Estimates, from a fitted model

For each compound: ML-estimated highest zone-centre phonon frequency [cm^-1]; ML-estimated bulk modulus [GPa]; ML-estimated formation enthalpy [eV/atom]
PbTe0.3Se0.7, 45 48.2 -0.45
Al1.74Ga0.26O3, 810 241 -3.32
Co3In1.6Al0.4S2, 460 98 -0.44
K2CsLa0.99Cr0.01F6 (Fm-3m, no. 225), 440 30.8 -3.52
CrAs2, 320 121 -0.22
Be0.7Zn0.3Se, 530 79 -0.91
Zn4Pr, 220 72 -0.37
NaNdO2, 450 85 -2.97
CuRbN2 (P42/mmc, no. 131), 1600 25.6 0.07
Fe4O3Mo16, 420 275 -0.27
Y1.95Gd0.05CuO4, 610 146 -3.05
Zn2MgP2, 320 72 -0.55
NaEuPdO3, 580 103 -2.09
KTl0.95Co0.05O2, 470 82 -1.22
Ba7CN6, 1400 41.4 -0.80
Ca2OF5, 740 47.8 -3.12
Mo10Y6O39 (C2/c, no. 15), 960 60 -2.59
CuTb2O4 (I4/mmm, no. 139), 570 147 -3.01
TiSiAs, 380 127 -0.70
NaRbF3, 390 29.0 -2.49
MnBa3ON2, 670 54 -1.37
Pt4Cu4Y3, 210 133 -0.71
Sn0.95Ru0.05O2, 790 213 -1.95
B0.6CLiO0.4, 1700 68 -0.92
SnCd2S4, 350 48.6 -0.66
KNbGe3O9, 990 60 -2.20
LiGe2Au, 340 73 -0.20
Sc1.77Fe0.23TiO5, 790 180 -3.50
TaYS4, 400 60 -1.59
KLi2InF6, 590 41.0 -3.02
InCa4B3Ge2S14, 720 47.2 -1.15
Tl2Si3SnO9, 1100 90 -2.43